At the ML-r2SCAN+rVV10 level, barićite (Mg3(PO4)2·8H2O) shows an electron density-of-states effective mass of 0.51 m0. According to ML-r2SCAN, Ho5 Pd2 Sc2 Te2 (Imm2, No. 44) has a tensile modulus of 83 GPa. According to ML-r2SCAN+rVV10, a tetragonal ZrO2(100)/tetragonal Bi2O2Te(101) junction has an interfacial dipole shift of -0.05 eV. At the ML-r2SCAN + SOC level, Li1 Pt1 Ti1 Tl1 (R-3c, No. 167) shows a CB spin-splitting coefficient α of 0.1415 eV Å. At the ML-r2SCAN level, Ni1 V1 Zn1 (I4mm, No. 107) shows an absorption cross section per unit volume of a small sphere in water from 400 to 700 nm of 11.1 μm²/μm³. According to ML-r2SCAN+rVV10 shifted to the HSE06 gap, C24H42As2I2Pd (P-1, No. 2) has a predicted onset energy in excess of the band gap Eg of 0.121 eV. According to ML-r2SCAN, Ag1 Ba2 Ga3 In4 (P-4m2, No. 115) has a density of 6.62 g/cm^3. According to ML-r2SCAN+rVV10, K3YAc2S6 (C2/m) (at 300 K) has a median free path of the heat carriers of 32.5 nm.